A fitted model's guesses

With ML-r²SCAN+rVV10, we obtain for the Ag (111)–TiSi-terminated Ti$_{5}$Si$_{3}$ (0001) interface (remark: this method failed a lab check) a work of separation W$_{sep}$ of 2.22 J m⁻².
With ML-r²SCAN, we obtain for the (001) surface of Ca3MnN3 (C2/m) an electron work function of 2.61 eV.
Calculations on Mg1 S1 Zr2 (P6$_{3}$/mmc) with ML-r²SCAN yield a shear modulus G of 43.9 GPa.
Calculations on the AlN (000-1)/Nb$_{4}$N$_{5}$ interface with ML-r²SCAN with HSE06 band edges (remark: this method failed a lab check) yield an electron injection barrier of 2.41 eV.
With ML-r²SCAN+rVV10 with HSE06 band edges, we obtain for the Sn (100)–PbF$_{2}$ (111) interface an electron injection barrier of 2.12 eV.
With ML-HSE06 + SOC, we obtain for the junction between In$_{0.25}$Al$_{0.375}$Ga$_{0.375}$P and Cd$_{0.1875}$Mg$_{0.8125}$S on a (001) GaAs substrate (remark: this method failed a lab check) a conduction band offset ΔE$_{c}$ (positive if lower in In$_{0.25}$Al$_{0.375}$Ga$_{0.375}$P) of 0.07 eV.
Calculations on Ag1 Co1 Pd4 (P4/mmm) with ML-HSE yield an estimated VBM–CBM gap of 0.00 eV.
Calculations on the (210) face of Ba6 Ga9 Pt15 Pu2 Y1 (P1) with an ML model of the study of adsorption in HSE06 (starting from r²SCAN's structures) yield a HSE06 adsorption energy of S of -2.01 eV.
With ML-r²SCAN, we obtain for a-W$_{0.65}$In$_{0.35}$O$_{2.475}$ (remark: a learned potential made the glass) an ε(0) of 11.1.
With ML-r²SCAN+rVV10, we obtain for the (010) surface of KCu2PS4 (Pmn21) a surface energy per unit area of 0.30 J m⁻².
Calculations on C4 N10 O2 (P2$_{1}$/c) with ML-HSE yield an optical dielectric constant of 2.82.
Calculations on Au4 Ba3 Mg7 (C2/m) with ML-r²SCAN yield a formation energy per atom of -0.47 eV/atom.